{"compound": "CsScGeTe3", "space_group": "P-421m", "method": "ML-r²SCAN+rVV10", "shear modulus [GPa]": 15.4}
{"compound": "TiPdPtGa", "space_group": "No. 216", "method": "ML-DFT-r2SCAN", "shear modulus [GPa]": 22.2}